## amorphous Hf0.5Si0.5O1.71N0.19 on monolayer WS2
ML-r²SCAN with hybrid band edges results
remark: a learned potential made the glass; this method failed a lab check
conduction band offset (CBO, the insulator minus the semiconductor): 1.97 eV